Estimated by a model fitted to DFT

Within estimated r2SCAN+rVV10, P63/mmc Ru(0001) on P21/c Pb2O3(10-2) (remark: this method failed a lab check: work of separation) is found to have a work of separation of 2.24 J/m².
Within estimated r2SCAN+rVV10, rhombohedral copper aluminum oxide (01-12) deposited on indium phosphide (110) is found to have a work of separation of 0.83 J/m².
Pm-3m LaPb3(110) on Fm-3m CaF2(111) was studied in estimated r2SCAN+rVV10 (remark: this method failed a lab check: work of separation), where its work of separation equals 0.52 J/m².
Within estimated r2SCAN+rVV10, Cmcm NiB(010) on R-3m CuRhO2(01-12) (remark: this method failed a lab check: work of separation) is found to have a work of separation of 2.48 J/m².
Within estimated r2SCAN+rVV10, P6/mmm LaGa2(10-12) on P63/mmc C(0001) is found to have a work of separation of 0.71 J/m².
Within estimated r2SCAN+rVV10, rock-salt niobium nitride (100) deposited on CdZnTe2(100) [zincblende (110)] (remark: this method failed a lab check: work of separation) is found to have a work of separation of 0.69 J/m².
the strontium(001)/O-terminated delafossite-structured PdCoO2(0001) interface was studied in estimated r2SCAN+rVV10 (remark: this method has passed no lab check, and failed one on pairs that react), where its work of separation equals 4.45 J/m².
Within estimated r2SCAN+rVV10, P63/mmc PtSn(10-10) on P-6m2 WC(10-10) is found to have a work of separation of 1.95 J/m².
platinum(111) deposited on dicopper tin trisulfide (010) was studied in estimated r2SCAN+rVV10 (remark: this method failed a lab check: work of separation), where its work of separation equals 2.21 J/m².
strontium nitride iodide (11-20) deposited on gallium phosphide (110) was studied in estimated r2SCAN+rVV10, where its work of separation equals 0.63 J/m².
Within estimated r2SCAN+rVV10, BST50(100) [perovskite (110)] deposited on strontium pyrotantalate (010) is found to have a work of separation of 0.99 J/m².
PtSn(10-10) deposited on FeNi3(110) was studied in estimated r2SCAN+rVV10, where its work of separation equals 2.83 J/m².
Within estimated r2SCAN+rVV10, P42/mnm V8N(110) on P42/mnm MgH2(110) (remark: this method failed a lab check: work of separation) is found to have a work of separation of 2.6 J/m².
R-3m CdCl2(0001) on I4/mmm K2HgO2(001) was studied in estimated r2SCAN+rVV10, where its work of separation equals 0.19 J/m².
Within estimated r2SCAN+rVV10, copper diselenide (010) deposited on FeNi3(100) is found to have a work of separation of 2.42 J/m².
ditantalum boride (101) deposited on yttrium monosilicide (111) was studied in estimated r2SCAN+rVV10, where its work of separation equals 3.24 J/m².
Within estimated r2SCAN+rVV10, iron diphosphide (010) deposited on indium(I) iodide (010) is found to have a work of separation of 0.81 J/m².
Within estimated r2SCAN+rVV10, scandium diboride (10-11) deposited on potassium zinc fluoride (110) (remark: this method failed a lab check: work of separation) is found to have a work of separation of 1.6 J/m².
hafnium nitride (100) deposited on potassium auride oxide (100) was studied in estimated r2SCAN+rVV10 (remark: this method failed a lab check: work of separation), where its work of separation equals 0.61 J/m².
Within estimated r2SCAN+rVV10, dicobalt silicide (001) deposited on KDyS2(10-14) (remark: this method failed a lab check: work of separation) is found to have a work of separation of 1.19 J/m².
Within estimated r2SCAN+rVV10, nickel disilicide (110) deposited on gadolinium aluminate (001) (remark: this method failed a lab check: work of separation) is found to have a work of separation of 1.2 J/m².
Within estimated r2SCAN+rVV10, strontium pyroborate (001) deposited on antimony selenide (101) is found to have a work of separation of 0.36 J/m².
β-Co(111) deposited on Cs2HgO2(001) was studied in estimated r2SCAN+rVV10 (remark: this method failed a lab check: work of separation), where its work of separation equals 0.41 J/m².
Within estimated r2SCAN+rVV10, nickel antimonide (0001) deposited on LaCd(110) is found to have a work of separation of 2.83 J/m².
titanium trialuminide (001) deposited on body-centered cubic tungsten(111) was studied in estimated r2SCAN+rVV10, where its work of separation equals 4.35 J/m².
Within estimated r2SCAN+rVV10, CoPt(001) deposited on tetrapalladium sulfide (100) is found to have a work of separation of 3.75 J/m².
Within estimated r2SCAN+rVV10, the nickel monoaluminide (110)/silicon nitride (0001) (α-silicon nitride type) interface (remark: this method failed its lab check) is found to have a work of separation of 1.82 J/m².
Within estimated r2SCAN+rVV10, Pm-3n Nb3Pt(100) on P21212 Pd7Se4(010) is found to have a work of separation of 4.09 J/m².
Within estimated r2SCAN+rVV10, Fm-3m Pd(100) on I4/m Zr5Te4(110) is found to have a work of separation of 2.6 J/m².
zinc gallium telluride (100) deposited on strontium stannate (010) was studied in estimated r2SCAN+rVV10, where its work of separation equals 0.43 J/m².
Within estimated r2SCAN+rVV10, P63/mmc AlTi4N3(0001) on R-3 NiTiO3(0001) (remark: this method failed a lab check: work of separation) is found to have a work of separation of 4.23 J/m².
Within estimated r2SCAN+rVV10, TlErS2(0001) deposited on germanium(110) is found to have a work of separation of 0.36 J/m².